Estimates, from a fitted model

Columns: ML-estimated band gap [eV]; ML-estimated room-temperature thermal conductivity [W m⁻¹ K⁻¹]; ML-estimated melting point [K]
CsTm<sub>0.02</sub>Cd<sub>0.98</sub>Br<sub>3</sub>: 4.05, 0.452, 828
Sn<sub>0.04</sub>Ge<sub>0.96</sub>S<sub>2</sub>: 3.36, 3.39, 1071
Ce<sub>0.95</sub>Gd<sub>0.05</sub>O<sub>2</sub>: 3.20, 9.4, 2806
KIn(IO<sub>3</sub>)<sub>4</sub>: 4.17, 1.07, 798
RbCd<sub>1.24</sub>Mg<sub>2.76</sub>Ga<sub>5</sub>S<sub>12</sub>: 3.25, 1.51, 1303
RbCdCBrO<sub>3</sub>: 4.54, 1.27, 1020
Cd<sub>0.26</sub>Hg<sub>0.74</sub>Se: 0.45, 0.99, 1083
LaGdS<sub>3</sub>: 2.14, 1.30, 1907
TiW<sub>1.9</sub>Te<sub>0.1</sub>O<sub>8</sub>: 3.33, 3.44, 1562
Al<sub>0.97</sub>Ga<sub>0.03</sub>As<sub>0.56</sub>Sb<sub>0.44</sub>: 1.65, 14.2, 1431
C<sub>7</sub>H<sub>5</sub>SO<sub>5</sub>Sr: 3.82, 1.95, 639
In<sub>2</sub>TeS<sub>2</sub>: 1.98, 1.40, 1130
Pb0.55Sn0.3Se0.7Te0.45: 0.32, 0.52, 971
CaGa<sub>2</sub>SnSe<sub>6</sub>: 2.05, 0.83, 1098
CaMg0.3Cu2.7Ti4O12: 1.68, 2.99, 1836
Zn3SeO2: 2.37, 6.9, 1751